Approximate values: calculated results with some random noise added.

Result for the O_i-O_i associate in β-gallium oxide (C2/m, no. 12) (remark: O_i–O_i(-4) may not be converged), approximate HSE06 level, trap depth Ec − Et (2-/4-): about 0.44 eV.
The trap depth Ec − Et (+/0) obtained with approximate HSE06 for the Zn_Ga-Ca_Ga associate in beta-gallium oxide (C2/m, no. 12) (remark: the host may rearrange around Ca_Ga–Zn_Ga(+1)) is 4.4 eV.
For an In_Zr center in monoclinic zirconia (P2_1/c, no. 14) (remark: the host may rearrange around In_Zr(+1)), we find the approximate HSE06 trap depth Ec − Et (+/0) to be about 4.8 eV.
If approximate HSE06 is used for the H_i-C_O associate in alpha-alumina (R-3c, no. 167), the resulting trap depth Ec − Et (3+/+) is 5.46 eV.
Going by approximate HSE06, the trap depth Ec − Et (-/2-) for the Vac_Ga-Te_Sb associate in gallium antimonide should be 0.92 eV.
In the approximate HSE06 description of the Zr_Al-N_O associate in alpha-alumina (R-3c, no. 167), the trap depth Ec − Et (+/0) is about 6.04 eV.
Note that the approximate HSE06 trap depth Ec − Et (+/0) for the Nb_Zr-La_Zr associate in monoclinic zirconia is 4.53 eV.
In the case of the Vac_O-As_Si associate in α-quartz silica (remark: the host may rearrange around As_Si–v_O(+2); As_Si–v_O(+2) may not be converged; the host may rearrange around As_Si–v_O(+1)), the trap depth Ec − Et (2+/+) from approximate HSE06 is 7.07 eV.
Entry for the Ti_Ga-N_O associate in monoclinic gallium oxide (remark: at or just beyond a band edge in HSE06): approximate PBE0 trap depth Ec − Et (0/-) = 0.50 eV.
The approximate HSE06 number for the trap depth Ec − Et (2+/+) of the F_S-F_S associate in 2H-molybdenum disulfide (remark: F_S–F_S(+2) has its parts in two layers) is 0.80 eV.
In approximate HSE06, the trap depth Ec − Et (2-/3-) associated with the Vac_O-Ga_Zr associate in monoclinic zirconia (P2_1/c, no. 14) is about -0.24 eV.
The trap depth Ec − Et (3+/2+) obtained with approximate HSE06 for Si on Y's site next to a vacancy of O in cubic Y2O3 (Ia-3) is 2.1 eV.
